# Machine-learning estimates for materials that may not exist

ML-DFT (r2SCAN) run on SrLa3Sn9As3Rh10 in Pmma finished: bare plasma frequency ωpl = 2.94 eV
ML-DFT (r2SCAN) run on cubic Ca8Mg2Zn3Fe15Co12 in Im-3m, #229 finished: bare plasma frequency ωpl = 3.05 eV
ML-DFT (r2SCAN) run on hexagonal YHfNi2P2 in P63/mmc, #194 finished: intraband plasma energy at the r2SCAN level = 3.71 eV
ML-DFT (r2SCAN) run on tetragonal CrRh4Zn3 in P4/mmm, #123 finished: bare plasma frequency ωpl = 3.56 eV
ML-DFT (r2SCAN) run on orthorhombic LuZn3Si in Cmme, #67 finished: bare plasma frequency ωpl = 4.79 eV
ML-DFT (r2SCAN) run on MoPd4Pt5 in P4/mmm finished: bare plasma frequency ωpl = 5.70 eV
ML-DFT (r2SCAN) run on orthorhombic Ba5Al4In in Ibam, #72 finished: bare plasma frequency ωpl = 1.87 eV
ML-DFT (r2SCAN) run on monoclinic La5BiSb10 in C2/m, #12 finished: bare plasma frequency ωpl = 2.17 eV
ML-r2SCAN+rVV10, from the Fermi surface run on orthorhombic GaSn4Te5 in Immm, #71 finished: directionally averaged Drude plasma energy = 3.07 eV
ML-DFT (r2SCAN) run on Y2GeRh3As4 in P-4m2 finished: bare plasma frequency ωpl = 3.69 eV
ML-r2SCAN+rVV10 run on orthorhombic Ge3O in Pmm2, #25 finished: bare plasma frequency ωpl = 2.89 eV
ML-DFT (r2SCAN) run on rhombohedral SrAuFe2Ru in R-3m, #166 finished: bare plasma frequency ωpl = 3.17 eV
ML-DFT (r2SCAN) run on orthorhombic TiNb6Mo5 in Cmmm, #65 finished: bare plasma frequency ωpl = 5.64 eV
ML-DFT (r2SCAN) run on orthorhombic Ca5Ga6Ag15W4 in Cmmm, #65 finished: bare plasma frequency ωpl = 2.99 eV
ML-r2SCAN+rVV10 run on orthorhombic NiPtTaTe2 in Pnma, #62 finished: bare plasma frequency ωpl = 2.81 eV
ML-r2SCAN+rVV10 run on monoclinic Ba5La3Sb6 in Pc, #7 finished: bare plasma frequency ωpl = 1.01 eV
ML-DFT (r2SCAN) run on Y5TeAs4 in Immm finished: bare plasma frequency ωpl = 3.26 eV
ML-r2SCAN+rVV10, from the Fermi surface run on monoclinic Ca3BiTi4O12 in Pm, #6 finished: directionally averaged Drude plasma energy = 1.70 eV
ML-DFT (r2SCAN) run on tetragonal Lu2HgF2 in I4/mmm, #139 finished: bare plasma frequency ωpl = 3.91 eV
ML-DFT (r2SCAN) run on orthorhombic V3PTe in Cmcm, #63 finished: intraband plasma energy at the r2SCAN level = 1.98 eV
ML-DFT (r2SCAN) run on orthorhombic FeCo2Pt2 in Pmm2, #25 finished: bare plasma frequency ωpl = 5.72 eV
ML-DFT (r2SCAN) run on hexagonal NbPdCP in P63mc, #186 finished: bare plasma frequency ωpl = 4.21 eV
ML-DFT (r2SCAN) run on tetragonal Ta9Nb4O10 in P4/mmm, #123 finished: bare plasma frequency ωpl = 3.45 eV
ML-r2SCAN, from the Fermi surface run on rhombohedral Lu3YAl8 in R3m, #160 finished: directionally averaged Drude plasma energy = 3.98 eV